Machine-learning estimates, not calculations

A Na substitutional on Si complexed with a Si-on-N antisite defect (NaSi–SiN) in beta-trisilicon tetranitride was studied in surrogate HSE06, where its binding energy (positive if they attract) (between neutral defects) equals 7.78 eV. A N substitutional on O complexed with a Si monovacancy (NO–VSi) in α-quartz silicon(IV) oxide was studied in ML-estimated HSE06, where its binding energy (positive if they attract) (between neutral defects) equals 3.3 eV. An As substitutional on In complexed with a C substitutional on In (AsIn–CIn) in cubic indium monophosphide (F-43m, #216) was studied in ML-HSE06, where its binding energy (positive if they attract) (As_In(+2) + C_In(+1) → As_In–C_In(+3)) equals -0.08 eV. Within ML-HSE06, Sc on B's site next to Sr on B's site in h-BN (P63/mmc) is found to have a binding energy (positive if they attract) (Fermi level at mid-gap) of 0.77 eV. Within estimated HSE06, a Ga substitutional on In complexed with an O monovacancy (GaIn–VO) in bixbyite diindium trioxide (Ia-3, #206) is found to have a binding energy (positive if they attract) (between neutral defects) of 0.41 eV. Within ML-HSE06, a P substitutional on O complexed with a Zn substitutional on Al (PO–ZnAl) in alpha-aluminum(III) oxide (R-3c, #167) is found to have a binding energy (positive if they attract) (P_O(+1) + Zn_Al(-1) → P_O–Zn_Al(0)) of 0.95 eV. A Be substitutional on Y complexed with a Sn substitutional on Y (BeY–SnY) in cubic yttrium sesquioxide (Ia-3, #206) was studied in ML-estimated HSE06, where its binding energy (positive if they attract) (between neutral defects) equals 3.9 eV. Within ML-HSE06, N on O's site next to interstitial Na in beta-Ga2O3 (C2/m) is found to have a binding energy (positive if they attract) (N_O(0) + Na_i(+1) → N_O–Na_i(+1)) of -0.02 eV. A Cl substitutional on C complexed with an interstitial vanadium atom in 4H-carborundum was studied in ML-estimated HSE06, where its binding energy (positive if they attract) (between neutral defects) equals 1.83 eV. Within surrogate HSE06, a Zn substitutional complexed with an interstitial Cr atom (Zn_C–Cr_i) in C (carbon) (Fd-3m, #227) is found to have a binding energy (positive if they attract) (Zn_C(-1) + Cr_i(+1) → Zn_C–Cr_i(0)) of 4.62 eV. Mn on Mg's site next to Nb on Mg's site in MgO (Fm-3m) was studied in estimated HSE06, where its binding energy (positive if they attract) (Mn_Mg(-1) + Nb_Mg(0) → Mn_Mg–Nb_Mg(-1)) equals 0.79 eV. A Sc substitutional on Zn complexed with an interstitial Cu atom (Sc_Zn–Cu_i) in zinc-blende ZnSe was studied in ML-HSE06, where its binding energy (positive if they attract) (Fermi level at mid-gap) equals -0.24 eV.